1. Ba8Sc4Se9 in P31m: ML-r2SCAN+rVV10 reflectance at 550 nm 14.9 %
2. Sr2ScBiTe5 in Pnma: ML-DFT-r2SCAN integrated IR intensity (strongest peak) 540 km/mol